Compound & Symmetry & System & Method & Remark & Result \\
\hline
Ni$_{3}$K$_{2}$Po$_{4}$ & Fmmm & - & ML-r2SCAN and r2SCAN+rVV10 & - & static dielectric constant 15.8 \\
Ta$_{2}$Bi$_{4}$O$_{11}$ & P$\bar{1}$ & substitutional cobalt on the tantalum site (Co$_{\mathrm{Ta}}$) & ML-r2SCAN with HSE06 band edges & further charges may be stable & transition level above valence band (0/-1) 0.66 eV \\